Fe2HgSnS4 [I-42m], Fe on Hg's site / ML-r²SCAN with HSE06 band edges (remark: further charges may be stable) / transition level ε(0/−) measured down from the CBM: 0.01 eV
H1 O2 Ru1 [R3m, No. 160] / ML-r²SCAN+U+rVV10 and HSE06 / maximum longitudinal piezoelectric stress coefficient: 1.58 C/m²